A fitted model's guesses for materials that may not exist (not simulated directly).

MgBi2TiO6 in R3, No. 146 by ML-r²SCAN -> magnitude of the piezoelectric charge constant under hydrostatic pressure 30.85 pC/N
La4Al3H12 in Im-3m, No. 229 by ML-r²SCAN -> R at the reflectance dip 23.3 %
Os(0001) coating on anti-rutile-type Ti2N(101) by ML-r2SCAN+rVV10 -> interfacial distance 2.04 angstrom
La4N2Te3 in Pnma, No. 62 by ML-r2SCAN and r2SCAN+rVV10 -> highest longitudinal-optic (LO) polar mode frequency 542 cm^-1